Crystal	Symmetry	Functional	Mean sound speed [km/s]
HfZr₂Ni₂PdIn₃	Amm2, orthorhombic	ML-DFT-r2SCAN	2.91